Note: every value here is a machine-learned estimate of the named method's result; none was calculated or measured. Some random noise has been added.

If you need the capture energy (drop in energy on adding one neutral interstitial to the neutral cluster) for the vacancy-centred P3V cluster in Ge (Fd-3m) with interstitial Ti attached, ML-HSE06 gives 3.5 eV.
We consider the GeV complex in silicon with one Na atom in an interstitial position attached, for which the ML-HSE06 incremental binding energy (separate cluster and interstitial minus the combined complex, all neutral) is 2.1 eV.
Checked the ML-HSE06 complex binding energy (sum of the two neutral formation energies minus that of the neutral pair) for the P_Ge substitutional defect immediately neighbouring a single C interstitial in SiGe and got about 2.0 eV.
The ML-HSE06 prediction for the interstitial trapping energy (energy before capture minus energy after, neutral charge states throughout) of the complex formed when N at an interstitial site joins a dopant-vacancy complex of composition Be3V in silicon is about 3.9 eV.
Evaluating the binding energy for Ge with the Cr_Ge substitutional defect sitting right next to substitutional S (remark: all defects neutral) with ML-HSE06 gives 2.15 eV.
The short answer is that the ML-HSE06 defect-pair binding energy for N substituting for Si and Y substituting for Si in adjacent positions in the SiGe, ordered as zinc blende (the real alloy is random) lattice (remark: all defects neutral) is 1.7 eV.
